Surrogate-model predictions

## P3121 AlAsO4(01-12) on R-3 NaBiO3(0001)
ML-estimated r²SCAN+rVV10 results
interface separation energy: 0.32 J/m^2

## tetragonal titanium diantimonide (101)/orthorhombic ruthenium diboride (001) interface
ML-estimated r²SCAN+rVV10 results
interface separation energy: 2.73 J/m^2

## hexagonal silver cobalt oxide (10-10)/cubic lead sulfide (110) interface
ML-estimated r²SCAN+rVV10 results
interface separation energy: 0.82 J/m^2

## tetragonal lutetium phosphate (100)/rhombohedral TlErS2(0001) interface
ML-estimated r²SCAN+rVV10 results
interface separation energy: 0.23 J/m^2

## rhodium(001)/lanthanum gallate (010)
ML-estimated r²SCAN+rVV10 results
remark: this method failed a lab check: a work of adhesion's change between two substrates
work of interfacial separation per unit area: 2.4 J/m^2

## cubic Ni3Ge(111)/half-Heusler YNiSb(110) interface
ML-estimated r²SCAN+rVV10 results
remark: this method failed a lab check: work of separation
interface separation energy: 2.68 J/m^2

## hexagonal YGa2(11-20)/monoclinic niobium diantimonide (001) interface
ML-estimated r²SCAN+rVV10 results
interface separation energy: 2.27 J/m^2

## Im-3m Ta(110) on Pmmn TaNi3(010)
ML-estimated r²SCAN+rVV10 results
interface separation energy: 5.23 J/m^2

## tetragonal Mo5Ge3(110)/β′-NbRu(111) interface
ML-estimated r²SCAN+rVV10 results
interface separation energy: 4.21 J/m^2

## cubic vanadium dihydride (111)/cubic LuRh2(110) interface
ML-estimated r²SCAN+rVV10 results
interface separation energy: 3.06 J/m^2

## CuPd(110)/calcium oxide (110)
ML-estimated r²SCAN+rVV10 results
remark: this method failed a lab check: a work of adhesion's change between two substrates
work of interfacial separation per unit area: 1.67 J/m^2

## cubic iridium(100)/tetragonal germanium dioxide (101) interface
ML-estimated r²SCAN+rVV10 results
remark: this method failed a lab check: work of separation
interface separation energy: 2.28 J/m^2

## cubic indium arsenide (100)/silicon carbide (100) (F-43m) interface
ML-estimated r²SCAN+rVV10 results
interface separation energy: 3.38 J/m^2

## orthorhombic zirconium monosilicide (010)/orthorhombic Ir2Si(100) interface
ML-estimated r²SCAN+rVV10 results
interface separation energy: 4.42 J/m^2

## Im-3m W(110) on C2/m Ga2O3(100)
ML-estimated r²SCAN+rVV10 results
remark: this method failed a lab check: work of separation
interface separation energy: 1.16 J/m^2

## Fm-3m GdSb(100) on P42/mcm AgTaF6(001)
ML-estimated r²SCAN+rVV10 results
remark: this method failed a lab check: work of separation
interface separation energy: 1.32 J/m^2

## Ca(111) on GeO2(101) (rutile structure)
ML-estimated r²SCAN+rVV10 results
remark: this method failed a lab check: a work of adhesion's change between two substrates
work of interfacial separation per unit area: 3.83 J/m^2

## rhombohedral RbHoS2(0001)/tetragonal potassium tetrachloropalladate(II) (100) interface
ML-estimated r²SCAN+rVV10 results
interface separation energy: 0.75 J/m^2

## marcasite-type nickel diantimonide (101)/cubic cobalt monosilicide (100) interface
ML-estimated r²SCAN+rVV10 results
interface separation energy: 1.96 J/m^2

## rhombohedral Ti5Al2C3(0001)/trigonal lanthanum oxide (0001) interface
ML-estimated r²SCAN+rVV10 results
remark: this method failed a lab check: work of separation
interface separation energy: 2.17 J/m^2

## cubic TaIr3(100)/cubic beryllium selenide (110) interface
ML-estimated r²SCAN+rVV10 results
remark: this method failed a lab check: work of separation
interface separation energy: 2.08 J/m^2

## bcc potassium(110)/trigonal CaMg2As2(0001) interface
ML-estimated r²SCAN+rVV10 results
remark: this method failed a lab check: work of separation
interface separation energy: 0.34 J/m^2

## C2/m TaSb2(001) on Fm-3m Rh(100)
ML-estimated r²SCAN+rVV10 results
interface separation energy: 4.63 J/m^2

## P-3m1 NiTe2(0001) on P21/c MoO2(100)
ML-estimated r²SCAN+rVV10 results
interface separation energy: 0.58 J/m^2

## orthorhombic Nb3B4(001)/CsCl-type thorium monotelluride (100) interface
ML-estimated r²SCAN+rVV10 results
interface separation energy: 3.72 J/m^2

## tetragonal PdHg(101)/orthorhombic chromium monoboride (021) interface
ML-estimated r²SCAN+rVV10 results
interface separation energy: 3.11 J/m^2

## cubic strontium oxide (100)/orthorhombic magnesium dititanate (110) interface
ML-estimated r²SCAN+rVV10 results
interface separation energy: 0.99 J/m^2

## trigonal Ni2In3(01-11)/hexagonal gallium nitride (10-10) interface
ML-estimated r²SCAN+rVV10 results
remark: this method failed a lab check: work of separation
interface separation energy: 1.54 J/m^2

## orthorhombic disilicon dinitride oxide (110)/monoclinic titanium trisulfide (001) interface
ML-estimated r²SCAN+rVV10 results
interface separation energy: 0.5 J/m^2

## C15 LuIr2(110)/cubic zirconia(110) interface
ML-estimated r²SCAN+rVV10 results
remark: this method failed a lab check: work of separation
interface separation energy: 1.98 J/m^2

## fcc cobalt(111)/monoclinic hafnium triselenide (001) interface
ML-estimated r²SCAN+rVV10 results
remark: this method failed a lab check: work of separation
interface separation energy: 1.5 J/m^2

## calcium(001)/B-terminated magnesium diboride (0001)
ML-estimated r²SCAN+rVV10 results
remark: this method has passed no lab check, and failed one on pairs that react
work of interfacial separation per unit area: 3.44 J/m^2